Formula, Space group, Functional, Result
Sc3NpK4S8, "R-3m, rhombohedral", ML-r²SCAN+rVV10, electron effective mass in the ab plane 0.57 m0
Cr3AlSb8, P2/m, ML-r²SCAN, real relative permittivity (n² − k²) at 633 nm 12.5